The numbers that follow are not calculations or measurements: all are machine-learned estimates of what the specified method would give. Some random noise has been added.

Result for the first-neighbour pair formed by Br occupying one Te site and O substituting for Te in zinc-blende ZnTe, surrogate HSE06 level, defect binding energy (pair and separate parts all uncharged, positive means bound): 0.6 eV.
Surrogate r2SCAN interface segregation energy for an interstitial Ru atom placed at the PtGe2-on-Si(001) interface (remark: an idealized interface): -1.9 eV.
Surrogate HSE06 binding energy (drop in energy from two distant neutral defects to one neutral pair) for Ru at a site normally held by Ge and a substitutional Cl atom in adjacent positions in the Ge (Fd-3m) lattice: about 1.6 eV.
For a system consisting of a complex of the Pd_i defect and a single Na atom replacing Zn at nearest-neighbour separation in ZnS (F-43m), the surrogate HSE06 neutral-state binding energy is 3.1 eV.
We report the surrogate r2SCAN dopant segregation energy (positive if the dopant prefers the semiconductor interior to every interface site) for an extra Cu atom between lattice sites at the TaNi2/SiGe(001) interface (remark: an idealized interface) as about -1.55 eV.
Method: surrogate r2SCAN; property: segregation energy; structure: an extra Fe atom between lattice sites at the interface that Si(111) forms with Pt2Ge (remark: an idealized interface); value: -1.7 eV.
If surrogate HSE06 is used for the dopant-decorated vacancy S2MgV in germanium, the resulting full dissociation energy (cost of separating the cluster into a vacancy and individual dopants, all neutral) is 6.3 eV.
For an interstitial S atom and an extra O atom between lattice sites in adjacent positions in the SiGe (F-43m) lattice, the pair binding strength (energy by which the neutral pair lies below its separate neutral constituents) expected from surrogate HSE06 is about 0.9 eV.
